ML-r²SCAN predicts that BAg(CO₃)₂ (C2/c, No. 15) has a m*_DOS (electrons) of 1.06 m_0. ML-r²SCAN predicts that Cs₁₀Sr₂Hf₆Ir₄Pb₃O₃₀ (R3m, No. 160) has a m*_DOS (electrons) of 6.4 m_0.